Properties predicted by machine learning for possibly hypothetical materials

When P63/mcm Sc5Si3(10-10) on P-4m2 AlInP2(112) [zincblende (110)] is calculated with ML-r2SCAN+rVV10 with HSE06 band edges (remark: this method failed a lab check), the electron barrier is 0.91 eV.